GaAs/MgS0.3125Se0.4375Te0.25 on InP(001) / ML-HSE06+SOC (remark: this method failed a lab check) / conduction band offset ΔE_c (positive if lower in GaAs) 0.83 eV
junction between In0.75Ga0.25As0.8125Sb0.1875 and AlAsSb (Sb fraction 0.75) grown on GaSb(001) / ML-HSE06+SOC (remark: this method failed a lab check) / conduction band offset ΔE_c (positive if lower in In0.75Ga0.25As0.8125Sb0.1875) 1.18 eV